Surrogate-model predictions

Task: estimate the estimated r²SCAN+rVV10 result for the yttrium tetraboride (001)/Ca4As2O(001) interface (remark: this method failed a lab check: work of separation).
Answer: W_sep 2.07 J/m²

Q: What does estimated r²SCAN+rVV10 give for R-3m Ti8C5(01-12) on Pm-3m YZn(111)?
A: The W_sep is 2.54 J/m².

Task: estimate the estimated r²SCAN+rVV10 result for the zirconium diboride (10-11)/erbium antimonide (100) interface.
Answer: W_sep 1.77 J/m²

Task: estimate the estimated r²SCAN+rVV10 result for the lanthanum oxychloride (001)/copper(I) sulfide (101) interface.
Answer: W_sep 0.33 J/m²

Task: estimate the estimated r²SCAN+rVV10 result for the silver(110)/Gd3BiO3(100) interface (remark: this method failed a lab check: work of separation).
Answer: W_sep 1.16 J/m²

Task: estimate the estimated r²SCAN+rVV10 result for I4/mcm W2B(211) on Pm-3m CuAu3(100).
Answer: W_sep 3.72 J/m²

Q: What does estimated r²SCAN+rVV10 give for the gadolinium antimonide (100)/tin disulfide (0001) interface (remark: this method failed a lab check: work of separation)?
A: The W_sep is 1.25 J/m².

Q: What does estimated r²SCAN+rVV10 give for the Ti2AlC(0001)/niobium-tin(110) interface?
A: The W_sep is 3.91 J/m².

Q: What does estimated r²SCAN+rVV10 give for the technetium(10-11)/NdRhO3(100) interface (remark: this method failed a lab check: work of separation)?
A: The W_sep is 3.72 J/m².

Task: estimate the estimated r²SCAN+rVV10 result for the GST(0001)/BaCu2Se2(100) interface.
Answer: W_sep 0.57 J/m²

Q: What does estimated r²SCAN+rVV10 give for the lanthanum gallate (001)/potassium fluoride (100) interface?
A: The W_sep is 0.49 J/m².

Q: What does estimated r²SCAN+rVV10 give for the discandium carbide (01-11)/CoPt(001) interface?
A: The W_sep is 3.68 J/m².